Surrogate-model predictions

Pm-3m TaIr3(100) on Pnma Ca2GeO4(010) / ML-predicted r²SCAN+rVV10 (remark: this method failed a lab check: work of separation) / work of interfacial separation: 1.55 J/m^2
Sn(100) on Sn-ended CaSnO3(010) (orthorhombic perovskite structure) / ML-predicted r²SCAN+rVV10 (remark: this method failed a lab check: a work of adhesion's change between two substrates) / work of separation (WoS): 1.15 J/m^2